Crystal & Symmetry & Method & μ$_{0M}$ [T] \\
\hline
Mn$_{2}$GeS$_{4}$ & Amm2 & ML-HSE06+D3 & 0.00 \\
AgRu$_{2}$Ta$_{4}$Se$_{14}$ & P$\bar{1}$ & ML-r2SCAN & 0.01 \\
Mn8RuNiPt6 & #65 & ML-r2SCAN & 0.00 \\
La6V2Co2O15 & Pbcm & ML-r2SCAN+U & 0.01 \\
HfCuO$_{3}$ & Im$\bar{3}$ & ML-r2SCAN+U & 0.00 \\
InMo4Se8 & Imm2 & ML-r2SCAN & 0.04 \\
Ni$_{3}$Re$_{10}$Co$_{5}$Ti$_{4}$ & R$\bar{3}$m & ML-r2SCAN & 0.05 \\
Mn3Al12Ta & P4/mmm & ML-r2SCAN & 0.03 \\